These notes report only estimates from a machine-learned model of what the named methods would give, not calculations or measurements. Some random noise has been added.

System: the interface between Ni(001) and corundum-type Al2O3(11-20) containing an amount of Cl equivalent to 0.17 ML (remark: this method failed a lab check: a work of adhesion's change between two substrates); functional: ML-r2SCAN+rVV10; relaxed adhesion energy (work per area to split the interface, minimized over which surface keeps the impurity): about 0.7 J/m2.
The relaxed work of separation that ML-r2SCAN+rVV10 assigns to the Ce(111)/PtCoO2(11-20) (delafossite structure) boundary decorated with 9.2 atoms of Zr per square nanometre (remark: this method has passed no lab check, and failed one on pairs that react) is 2.2 J/m².
At the ML-r2SCAN+rVV10 level, the relaxed work of separation (cost per unit area of detaching the film, with the impurity on the more favourable face) for Ti(0001)/rock salt-type HfC(001) with 1/4 ML of H between film and substrate (remark: this method has passed no lab check, and failed one on pairs that react) is about 3.2 J/m².
Using ML-r2SCAN, we find that the work of separation (relaxed, with the impurity staying on whichever surface gives the lower energy) for a layer of Mo(110) on a substrate of Fe2P-type Pd2Si(10-11) with O at 11.7 atoms per nm² sandwiched between them (remark: not checked against measurements) is 0.76 J/m².
System: Ag(111) on tetragonal zirconia-type HfO2(101) with Zr at a dose of 1.3e15 cm^-2 trapped beneath the film (remark: not checked against measurements); functional: ML-r2SCAN; work of separation: 2.2 J/m2.
Method: ML-r2SCAN+rVV10; property: relaxed work of separation (cost per unit area of detaching the film, with the impurity on the more favourable face); structure: the Nb(110)/orthorhombic perovskite-type LaScO3(010) boundary decorated with a sheet density of 9.2e14 S atoms per cm² (remark: this method failed a lab check: a work of adhesion's change between two substrates); value: 1.20 J/m².
The relaxed work of adhesion for Pb(111) on AlF3(01-12) (rhombohedral trifluoride structure) with 3.1e14 H atoms per square centimetre trapped beneath the film (remark: not checked against measurements), according to ML-r2SCAN, is 0.07 J/m².
With ML-r2SCAN, the interfacial work of separation for the Nb(110)/polar orthorhombic hafnia-type HfO2(210) interface with 7.9e14 F atoms per square centimetre (remark: not checked against measurements) is 1.12 J/m².
For Sc(0001) deposited over Cr at a dose of 3.0e14 cm^-2 on Si2N2O(110) (sinoite structure) (remark: not checked against measurements), ML-r2SCAN gives the relaxed film-substrate work of separation as 2.2 J/m².
